SbCu in P63/mmc; ML-r2SCAN+rVV10; elastic constant C11: 129 GPa
Ba6CuW4S18 (barium copper tungsten sulfide) in P1; ML-r2SCAN+U; elastic constant C11: 61 GPa
CaPd6Ag5 intermetallic in Immm; ML-r²SCAN; elastic constant C11: 175 GPa
Ti6RuNb in Pm-3; ML-r²SCAN; elastic constant C11: 188 GPa
ZrAgV2 in P-4m2; ML-r²SCAN; elastic constant C11: 157 GPa
La3InGe2Rh7 in Immm; ML-r²SCAN; elastic constant C11: 196 GPa
Sr4In2Sn3AsAu2 in P1; ML-r²SCAN; elastic constant C11: 74 GPa
Cs2ZrGe2O7 in P4/mmm; ML-r²SCAN; elastic constant C11: 170 GPa
Ti2NbPt in Ama2; ML-r²SCAN; elastic constant C11: 333 GPa
ZrTi3Nb4V4Zn3Ga in C2/c; ML-r²SCAN; elastic constant C11: 198 GPa
Sm2PbTe (samarium lead telluride) in I4_1/amd; ML-r2SCAN+rVV10; elastic constant C11: 145 GPa
Mg2InNbN4 (magnesium indium niobium nitride) in P2_1; ML-r²SCAN; elastic constant C11: 227 GPa
Y4MnN5 (yttrium manganese nitride) in P3m1; ML-r²SCAN; elastic constant C11: 287 GPa
AsOF3 in Pc; ML-r2SCAN+rVV10; elastic constant C11: 39 GPa
Nb5GaSn3 intermetallic in P6_3/mcm; ML-r²SCAN; elastic constant C11: 289 GPa
Sn2TeAs2Au in Pmm2; ML-r²SCAN; elastic constant C11: 107 GPa
TlRhS2 (thallium rhodium sulfide) in P2_1; ML-r²SCAN; elastic constant C11: 78 GPa
LiIn2CuSe4 in I-42d; ML-r²SCAN; elastic constant C11: 61 GPa
Pt8Sn in I4/mmm; ML-r²SCAN; elastic constant C11: 342 GPa
CaSr3Rh intermetallic in Pm-3m; ML-r²SCAN; elastic constant C11: 40 GPa
Ti4NbO6 (titanium niobium oxide) in Cmmm; ML-r²SCAN; elastic constant C11: 400 GPa
Mg14CdMnO16 (magnesium cadmium manganese oxide) in Pmmm; ML-r2SCAN+U; elastic constant C11: 288 GPa
Sr6GeOs3Pt7Rh22 in Immm; ML-r²SCAN; elastic constant C11: 269 GPa
W2NiIr9 in P4/mmm; ML-r²SCAN; elastic constant C11: 561 GPa
YRaNS in R3m; ML-r²SCAN; elastic constant C11: 126 GPa
Y4RhTe2Se in P2/m; ML-r2SCAN+rVV10; elastic constant C11: 109 GPa
Y2RhRu in Fm-3m; ML-r²SCAN; elastic constant C11: 206 GPa
Y6Mg3Zn intermetallic in R-3; ML-r²SCAN; elastic constant C11: 78 GPa
Sr3Al4Ga4 intermetallic in I-43m; ML-r²SCAN; elastic constant C11: 86 GPa
Ba2PtAuAg4 intermetallic in Amm2; ML-r²SCAN; elastic constant C11: 87 GPa
La2NiC2 (lanthanum nickel carbide) in C2/m; ML-r²SCAN; elastic constant C11: 127 GPa
Co3Ge4 (cobalt germanide) in Pnma; ML-r²SCAN; elastic constant C11: 266 GPa